Estimates, from a fitted model

For each compound: ML-estimated electron work function [electron-volts]; ML-estimated compression modulus [GPa]
HoTl$_{9}$Te$_{6}$: 4.45, 28.2
Bi0.03S1.97Ru0.97: 4.97, 187
GdPdTb: 3.00, 65
Zr0.75Hf0.25: 3.85, 95
Bi0.68Sb1.32Te4Pb: 5.10, 40.0
V$_{3}$O$_{4}$: 4.14, 187
Sr$_{6}$LiAl$_{2}$FeAs$_{7}$: 3.24, 48.4
PtBr$_{2}$: 5.32, 18.6